Machine-learning estimates, not calculations

[estimated hybrid DFT (HSE06)] CuAu-I ordered InGaAs2 in P-4m2, No. 115, (V_As–V_As) defect complex, ordered mixed crystal (remark: shallow levels aren't counted): (1+/2+) charge transition level above the VBM = 0.5 eV
[ML-estimated hybrid DFT (HSE06)] HfSiO4 in I41/amd, O on Si's site next to W on Si's site (remark: shallow levels aren't counted): (2−/1−) charge transition level above the VBM = 4.56 eV
[ML-hybrid DFT (HSE06)] baddeleyite-type hafnium oxide, (In_Hf–Y_Hf) defect complex (remark: shallow levels aren't counted): (0/1+) charge transition level above the VBM = 0.28 eV
[ML-predicted hybrid DFT (HSE06)] 3C-silicon carbide, (Al_Si–O_i) defect complex (remark: shallow levels aren't counted): (1−/0) charge transition level above the VBM = 1.29 eV
[ML-estimated hybrid DFT (HSE06)] α-quartz germanium dioxide in P3121, No. 152, (Sc_Ge–F_i) defect complex (remark: shallow levels aren't counted): (2−/1−) charge transition level above the VBM = 2.91 eV
[ML-hybrid DFT (HSE06)] magnesium oxide, (C_Mg–Mn_Mg) defect complex (remark: shallow levels aren't counted): (0/1+) charge transition level above the VBM = 4.35 eV
[ML-predicted hybrid DFT (HSE06)] gallium arsenide, (Ag_Ga–Cr_i) defect complex (remark: shallow levels aren't counted): (0/1+) charge transition level above the VBM = 0.02 eV
[ML-hybrid DFT (HSE06)] aluminum nitride, (Ga_Al–Si_N) defect complex (remark: shallow levels aren't counted): (3+/5+) charge transition level above the VBM = 0.33 eV